Predictions of a model fitted to DFT for materials that may not exist (not simulated directly):

When amorphous Al59Si21B20 oxynitride with 50% N is calculated with ML-r2SCAN with HSE06's shift (remark: a learned potential made the glass; this method failed a lab check), the refractive index at 633 nm is 1.834.

We ran ML-r2SCAN+rVV10 shifted to the HSE06 gap on K3Sc3ZrS8 [R-3m] and found that its direct absorption at 589 nm is 0.0 per μm.

We ran ML-r2SCAN on europium calcium fluoride (Eu₂CaF₇) [C2/m] and found that its log moment slope with log volume is 0.06.

We ran ML-r2SCAN+rVV10 on CsLiBrCl [Cmcm] and found that its distance to the next conduction band is 0.66 eV.

We ran ML-r2SCAN on yttrium silver sulfide (Y₃AgS) [Pnma] and found that its lowest plasma frequency is 1.05 eV.

When Cs5TiGa6 [Cmmm] is calculated with ML-r2SCAN, the elastic constant (C11) is 32 GPa.

We ran ML-r2SCAN+rVV10 and HSE06 on RbCuCl3 [P6122] and found that its highest polar longitudinal frequency is 309 cm-1.

We ran ML-r2SCAN+rVV10 on P4132 Nb3Al2C(100) on Pmn21 AgCu2PS4(110) and found that its shortest distance across is 2.08 Å.

When lanthanum platinum carbide (La₂Pt₆C) [P3̄m1] is calculated with ML-r2SCAN, the colour CIELAB (L*) is 76.9.

We ran ML-r2SCAN+rVV10 on strontium aluminum nitride (Sr₄Al₂N) [Cm] and found that its width of hyperbolic range is 0.015 eV.

When TmHf₁₂PbSi₄Co₆ [P6̄] is calculated with ML-r2SCAN, the Young's modulus is 172 GPa.

When intermetallic ScPt [P4/mmm] is calculated with ML-r2SCAN, the cohesive energy with spin-orbit coupling is 5.86 eV/atom.